Ca4Zn15P7Rh11 (space group C2/m) / ML-DFT-r2SCAN / volume: 15.3 Å3/atom
La3Lu2Al9O21 (space group R3c) / ML-r²SCAN shifted to the HSE06 gap / n (E ∥ c, λ = 589 nm): 1.85